Estimates for ideal, clean interfaces

cubic Cu₃NbS₄(100) deposited on trigonal AgScSe₂(101̄4) by ML-predicted r2SCAN+rVV10 -> work of separation 0.9 J/m²
hexagonal C(0001) deposited on tetragonal Zr₂Si(101) by ML-predicted r2SCAN+rVV10 -> work of separation 1.05 J/m²
fcc Ni(100) deposited on orthorhombic ScSi(111) by ML-predicted r2SCAN+rVV10 -> work of separation 3.75 J/m²
Ba(110) bonded to La₂O₃(0001) by ML-predicted r2SCAN+rVV10 (remark: this method failed a lab check: a work of adhesion's change between two substrates) -> work of separation 0.77 J/m²
rutile IrO₂(100) deposited on orthorhombic CaBr₂(110) by ML-predicted r2SCAN+rVV10 (remark: this method failed a lab check: work of separation) -> work of separation 0.93 J/m²
cubic TmMg(110) deposited on orthorhombic Ca₃SiO(001) by ML-predicted r2SCAN+rVV10 (remark: this method failed a lab check: work of separation) -> work of separation 1.21 J/m²
AlB2-type YbSi₂(101̄1) deposited on bcc Cr(100) by ML-predicted r2SCAN+rVV10 -> work of separation 2.53 J/m²
rock-salt LiF(100) deposited on orthorhombic SrZrO₃(010) by ML-predicted r2SCAN+rVV10 -> work of separation 1.19 J/m²
Fm-3m AcH2(111) on Fm-3m Cs2PbCl6(111) by ML-predicted r2SCAN+rVV10 (remark: this method failed a lab check: work of separation) -> work of separation 2.61 J/m²
rhombohedral NaLuS₂(101̄4) deposited on cubic GaSb(100) by ML-predicted r2SCAN+rVV10 -> work of separation 0.45 J/m²
Pbcn FeAl3Si2(001) on Fm-3m Pd(100) by ML-predicted r2SCAN+rVV10 -> work of separation 4.9 J/m²
body-centered tetragonal In(101) deposited on rhombohedral InSe(0001) by ML-predicted r2SCAN+rVV10 (remark: this method failed a lab check: work of separation) -> work of separation 0.31 J/m²
cubic AgCl(110) deposited on trigonal BaMg₂As₂(0001) by ML-predicted r2SCAN+rVV10 -> work of separation 1.25 J/m²
Pbcn V2C(110) on P2/c ScTaO4(110) by ML-predicted r2SCAN+rVV10 (remark: this method failed a lab check: work of separation) -> work of separation 3.13 J/m²
cubic LaCd(111) deposited on body-centered tetragonal In(110) by ML-predicted r2SCAN+rVV10 -> work of separation 2.11 J/m²
P63/mmc Mo2GaC(0001) on P6/mmm SrAg5(0001) by ML-predicted r2SCAN+rVV10 -> work of separation 2.88 J/m²
Fe(110) bonded to Nb-terminated NbB₂(0001) by ML-predicted r2SCAN+rVV10 (remark: this method has passed no lab check, and failed one on pairs that react) -> work of separation 5.16 J/m²
rock-salt GdSb(100) deposited on hexagonal GdInO₃(101̄0) by ML-predicted r2SCAN+rVV10 (remark: this method failed a lab check: work of separation) -> work of separation 1.2 J/m²
I4/mcm Ni2B(211) on F-43m BeSe(110) by ML-predicted r2SCAN+rVV10 (remark: this method failed a lab check: work of separation) -> work of separation 1.27 J/m²
I41/amd Sn(100) on P63/mmc MnSb(10-10) by ML-predicted r2SCAN+rVV10 -> work of separation 1.03 J/m²
orthorhombic V₂B₃(010) deposited on hexagonal Nb₂GaC(0001) by ML-predicted r2SCAN+rVV10 -> work of separation 4.84 J/m²
Fm-3m Fe3Si(100) on Fm-3m Al(110) by ML-predicted r2SCAN+rVV10 -> work of separation 3.75 J/m²
Pm-3m Sr3BiN(110) on I-42d CaGeN2(100) by ML-predicted r2SCAN+rVV10 -> work of separation 1.53 J/m²
orthorhombic perovskite NaMgF₃(001) deposited on cubic CdSe(110) by ML-predicted r2SCAN+rVV10 -> work of separation 0.35 J/m²